The following values are all machine-learning estimates of the named functional's results, rather than calculations or measurements. Some random noise has been added.

The entry for an extra Na atom between lattice sites at the boundary between Si(111) and a film of TiC (remark: an idealized interface) records the surrogate r2SCAN dopant segregation energy (positive if the dopant prefers the semiconductor interior to every interface site) as -1.6 eV.
We consider the Pd_i defect in the interfacial region of Os/Ge(100) (remark: an idealized interface), for which the surrogate r2SCAN bulk-to-interface segregation energy is -1.40 eV.
Surrogate r2SCAN segregation energy for a single Fe interstitial at an interface site in the Zr5Ge3/Si(111) stack (remark: an idealized interface): about -2.59 eV.
Within the surrogate r2SCAN approximation, the interface segregation energy (referenced to the dopant inside the semiconductor, negative if the best interface site attracts it) for the Na_i defect at the boundary between Ge(111) and a film of ScGe (remark: an idealized interface) takes the value -0.38 eV.
The surrogate r2SCAN value of the best-site segregation energy for the W interstitial at the interface between BaSi6 (relaxed from COD 8103027) and Si(100) (remark: an idealized interface) is -1.3 eV.
Q: What is the surrogate r2SCAN interfacial dopant segregation energy for an interface between ZrGe (FeB type) and Ge(110) containing S occupying one Ge site (remark: an idealized interface)? A: -3.2 eV.
Going by surrogate r2SCAN, the bulk-to-interface transfer energy (dopant energy at the best interface site minus that in the semiconductor) for Be on the Ge sublattice located at the Ge(111)/Ta (bcc) boundary (remark: an idealized interface) should be 0.1 eV.
